| Crystal | Space group | Case | Functional | Remark | Result |
|---|---|---|---|---|---|
| Cu2InGaTe4 | I-4 | neutral Cu vacancy, Cu-rich | ML-r²SCAN | - | formation energy E_f 0.10 eV |
| GePt3Se8 | P4212 | - | ML-HSE06 | - | optical dielectric constant 12.1 |
| silver metagermanate | Cmc21 | - | ML-r²SCAN | - | conduction-band effective mass 0.33 m₀ |
| Ge18AsN23 | Pm | - | ML-HSE06 | - | heat of formation -0.01 eV atom⁻¹ |
| Mg3Se2Te | Cmc21 | temperature: 300 | ML-r²SCAN | - | r2SCAN-BTE orientationally averaged lattice thermal conductivity at 300 K in the isotopically pure limit 9.2 W/mK |
| amorphous As57Al30Mg13 oxide | - | - | an ML model of a learned potential | - | density 3.34 g/cm3 |
| LiCaUS4 | Imma | - | ML-r2SCAN+rVV10 | - | hole effective mass mh* 6.5 m₀ |
| LaRh3Si2 | Imma | (010) surface | ML-r²SCAN | - | E_vac − EF 3.72 eV |
| VP4 on α-Ga2O3(0001) | - | - | ML-r²SCAN | - | interfacial energy 1.01 J m-2 |
| P63/mmc Zr3Al3C5(0001) on Fm-3m Xe(110) | - | - | ML-r2SCAN+rVV10 with HSE06 band edges | this method failed a lab check | n-SBH 2.10 eV |
| NaCuSi3S7 | P-1 | H_i center | an ML model of the study of a defect (r2SCAN, against HSE06's band edges) | further charges may be stable | defect formation energy at mid-gap under the most favorable growth conditions 1.57 eV |
| Ag3RuS8 | P2/m | - | ML-r²SCAN | - | predicted Eg 0.00 eV |
| film of TaPt3 on InAs(001) | - | - | ML-r²SCAN | - | interfacial energy 1.02 J m-2 |
| InGa2AlAs4 | Pmn21 | Ge on As's site, in the growth that favours it most | ML-r2SCAN with HSE06 band edges | further charges may be stable | formation energy for EF in the middle of the band gap 0.45 eV |
| Ta3ReC2(001) slab | P4mm | - | ML-r²SCAN | - | surface energy σ 1.97 J m-2 |
| ZrNiPb | F-43m | - | ML-r²SCAN | - | hole effective mass mh* 0.76 m₀ |